Estimated by a model fitted to DFT

A gallium–manganese defect pair (Ga_i–Mn_i) in β-Ga2O3 [C2/m] was studied in ML-estimated HSE06 hybrid DFT (remark: shallow levels aren't counted), where its (3+/+) defect level above the top of the valence band equals 3.51 eV. Within ML-estimated HSE06 hybrid DFT, He migration by the interstitial mechanism in Si2N2O [Cmc21] (orthorhombic, charge -2) is found to have a migration barrier of 0.87 eV. Within surrogate HSE06 hybrid DFT, a carbon–silicon defect pair (CLa–SiLa) in A-La2O3 (remark: shallow levels aren't counted) is found to have a (0/2-) defect level below the bottom of the conduction band of 1.32 eV. Within surrogate HSE06 hybrid DFT, a magnesium–fluorine defect pair (Mg_Al–F_i) in alpha-Al2O3 is found to have a binding energy for n-type limit, E_F = E_c (energy cost of separating the pair) of -0.1 eV. A hafnium–oxygen defect pair (Hf_Ga–O_i) in CuAu-I ordered In0.5Ga0.5As (an ordered alloy) was studied in estimated HSE06 hybrid DFT, where its binding energy for neutral defects (energy cost of separating the pair) equals 0.36 eV. A tin–vacancy defect pair (SnZn–VTe) in sphalerite ZnTe was studied in ML-estimated HSE06 hybrid DFT, where its binding energy for (Sn_Zn–v_Te)^{0} from Sn_Zn^{0} + v_Te^{0} (energy cost of separating the pair) equals 0.9 eV. Within ML-estimated HSE06 hybrid DFT, Be on Si's site next to interstitial Ni in 3C-SiC [F-43m] is found to have a binding energy for (Be_Si–Ni_i)^{+} from Be_Si^{0} + Ni_i^{+} (energy cost of separating the pair) of 2.01 eV. Within estimated HSE06 hybrid DFT, a carbon–lutetium defect pair (CO–LuHf) in o-HfO2 [Pca21] (remark: shallow levels aren't counted) is found to have a (2-/3-) defect level above the top of the valence band of 3.45 eV. Interstitial antimony diffusion in Be1 O1 [P63mc] (wurtzite, 3+ charge state) was studied in ML-predicted HSE06 hybrid DFT, where its migration barrier equals 2.48 eV. Ta migration by the interstitial mechanism in CdTe [F-43m] (zinc-blende, charge +1) was studied in surrogate r2SCAN meta-GGA, where its migration barrier equals 0.95 eV. Ca on In's site next to P on O's site in bixbyite In2O3 [Ia-3] was studied in surrogate HSE06 hybrid DFT (remark: shallow levels aren't counted), where its (2+/0) defect level above the top of the valence band equals 2.27 eV. An arsenic–oxygen defect pair (AsGa–ON) in α-GaN was studied in surrogate HSE06 hybrid DFT (remark: shallow levels aren't counted), where its (3+/+) defect level above the top of the valence band equals 1.29 eV.